* tetragonal NiTa2O6 (P42/mnm, #136), Ta interstitial: ML-HSE (remark: further charges may be stable) charge-state transition level (0/+1) referenced to the VBM 3.69 eV
* rhombohedral ordered Cd0.8Zn0.2Te (R3m, #160), Sc substituting for Zn: ML-HSE (remark: further charges may be stable) charge-state transition level (0/+1) referenced to the VBM 1.54 eV
* monoclinic SrCa2CoF8 (P2/m, #10), missing F atom: ML-HSE (remark: further charges may be stable) charge-state transition level (0/+1) referenced to the VBM 4.45 eV
* InN (F-43m), P on N's site: ML-HSE (remark: further charges may be stable) charge-state transition level (0/+1) referenced to the VBM 0.03 eV
* orthorhombic CaZrO3 (Pnma, #62), Cl substituting for O: ML-r2SCAN with HSE06 band edges (remark: further charges may be stable) charge-state transition level (0/+1) referenced to the VBM 5.49 eV
* hexagonal AuAlO2 (P63/mmc, #194), F substituting for O: ML-r2SCAN with HSE06 band edges (remark: further charges may be stable) charge-state transition level (0/+1) referenced to the VBM 1.58 eV
* tetragonal ordered Mg0.75Cd0.25Te (P-4m2, #115), Cd antisite on the Te site: ML-HSE (remark: further charges may be stable) charge-state transition level (0/+1) referenced to the VBM 1.50 eV
* orthorhombic YAgSe2 (P212121, #19), Pr substituting for Ag: ML-HSE (remark: further charges may be stable; 4f levels left out) charge-state transition level (0/+1) referenced to the VBM 1.86 eV
* tetragonal ordered Mg0.5Hg0.5Te (P-4m2, #115), Te antisite on the Mg site: ML-HSE (remark: further charges may be stable) charge-state transition level (0/+1) referenced to the VBM 0.55 eV
* Bi7AlO12 (P-1), F on O's site: ML-r2SCAN with HSE06 band edges (remark: further charges may be stable) charge-state transition level (0/+1) referenced to the VBM 3.08 eV
* AlF3 (Cmcm), S on F's site: ML-HSE (remark: further charges may be stable) charge-state transition level (0/+1) referenced to the VBM 3.65 eV
* InAlN2 (Pna21), C on N's site: ML-HSE (remark: further charges may be stable) charge-state transition level (0/+1) referenced to the VBM 0.58 eV
* Cs2Te (Fm-3m), interstitial Cs: ML-DD-RSH-CAM (remark: further charges may be stable) charge-state transition level (0/+1) referenced to the VBM 3.78 eV
* C9H8O4S (P-1), Ir on O's site: ML-r2SCAN with HSE06 band edges (remark: further charges may be stable) charge-state transition level (0/+1) referenced to the VBM 0.83 eV
* Bi2Sn3Se6 (R-3m), Mn on Sn's site: ML-HSE (remark: further charges may be stable) charge-state transition level (0/+1) referenced to the VBM 0.08 eV
* LaNbO4 (P2/c), W on La's site: ML-r2SCAN with HSE06 band edges (remark: further charges may be stable) charge-state transition level (0/+1) referenced to the VBM 3.82 eV